Values estimated by a neural network for real and hypothetical materials:

With ML-HSE06 + spin-orbit coupling, we obtain for Al0.5Ga0.5P/Al0.9375Ga0.0625As0.625P0.375 on In0.03Al0.97P(110) (remark: this method failed a lab check) a conduction band offset (Al$_{0.9375}$Ga$_{0.0625}$As$_{0.625}$P$_{0.375}$ relative to Al$_{0.5}$Ga$_{0.5}$P) of -0.3 eV. Calculations on the AlP/Al$_{x}$Ga$_{1-x}$P (x = 0.125) interface (substrate: Al$_{0.75}$Ga$_{0.25}$As(001)) with ML-HSE06 + spin-orbit coupling (remark: this method failed a lab check) yield a conduction band offset (Al$_{0.125}$Ga$_{0.875}$P relative to AlP) of 0.3 eV. With ML-HSE06 + spin-orbit coupling, we obtain for In0.5Ga0.5P/In0.4375Al0.5625As on InP(001) (remark: this method failed a lab check) a conduction band offset (In$_{0.4375}$Al$_{0.5625}$As relative to In$_{0.5}$Ga$_{0.5}$P) of 0.1 eV. Calculations on Zn0.625Cd0.375S0.5Se0.5/MgS on GaAs(001) with ML-HSE06 + spin-orbit coupling (remark: this method failed a lab check) yield a conduction band offset (MgS relative to Zn$_{0.625}$Cd$_{0.375}$S$_{0.5}$Se$_{0.5}$) of 1.0 eV. Calculations on the Si$_{0.25}$Ge$_{0.6875}$Sn$_{0.0625}$/Si$_{0.6875}$Ge$_{0.28125}$Sn$_{0.03125}$ interface (substrate: Si$_{0.25}$Ge$_{0.75}$(001)) with ML-HSE06 + spin-orbit coupling (remark: this method failed a lab check) yield a conduction band offset (Si$_{0.6875}$Ge$_{0.28125}$Sn$_{0.03125}$ relative to Si$_{0.25}$Ge$_{0.6875}$Sn$_{0.0625}$) of -0.4 eV. Calculations on the AlAs$_{1-x}$P$_{x}$ (x = 0.4375)/Al$_{0.75}$Ga$_{0.25}$As$_{0.75}$Sb$_{0.25}$ interface (substrate: GaAs(001)) with ML-HSE06 + spin-orbit coupling (remark: this method failed a lab check) yield a conduction band offset (Al$_{0.75}$Ga$_{0.25}$As$_{0.75}$Sb$_{0.25}$ relative to AlAs$_{0.5625}$P$_{0.4375}$) of 0.3 eV. Calculations on the AlSb/AlSb interface (substrate: InP(001)) with ML-HSE06 + spin-orbit coupling (remark: this method failed a lab check) yield a conduction band offset (second layer relative to the first layer) of 0.0 eV. With ML-HSE06 + spin-orbit coupling, we obtain for the ZnS$_{1-x}$Te$_{x}$ (x = 0.0625)/AlAs$_{1-x}$P$_{x}$ (x = 0.375) interface (substrate: GaAs(001)) (remark: this method failed a lab check) a conduction band offset (AlAs$_{0.625}$P$_{0.375}$ relative to ZnS$_{0.9375}$Te$_{0.0625}$) of 0.0 eV. Calculations on the Hg$_{0.125}$Mg$_{0.875}$S$_{0.125}$Te$_{0.875}$/CdTe interface (substrate: CdTe(110)) with ML-HSE06 + spin-orbit coupling (remark: this method failed a lab check) yield a conduction band offset (CdTe relative to Hg$_{0.125}$Mg$_{0.875}$S$_{0.125}$Te$_{0.875}$) of -0.3 eV. Calculations on the ZnSe$_{1-x}$Te$_{x}$ (x = 0.3125)/In$_{0.125}$Al$_{0.875}$As$_{0.125}$Sb$_{0.875}$ interface (substrate: InP(001)) with ML-HSE06 + spin-orbit coupling (remark: this method failed a lab check) yield a conduction band offset (In$_{0.125}$Al$_{0.875}$As$_{0.125}$Sb$_{0.875}$ relative to ZnSe$_{0.6875}$Te$_{0.3125}$) of 0.3 eV. Calculations on the AlAs$_{1-x}$Sb$_{x}$ (x = 0.125)/In$_{x}$Ga$_{1-x}$P (x = 0.75) interface (substrate: GaAs(001)) with ML-HSE06 + spin-orbit coupling (remark: this method failed a lab check) yield a conduction band offset (In$_{0.75}$Ga$_{0.25}$P relative to AlAs$_{0.875}$Sb$_{0.125}$) of -0.1 eV. Calculations on In0.8125Ga0.1875As0.8125Sb0.1875/In0.5Al0.5As on AlAs(001) with ML-HSE06 + spin-orbit coupling (remark: this method failed a lab check) yield a conduction band offset (In$_{0.5}$Al$_{0.5}$As relative to In$_{0.8125}$Ga$_{0.1875}$As$_{0.8125}$Sb$_{0.1875}$) of 0.6 eV.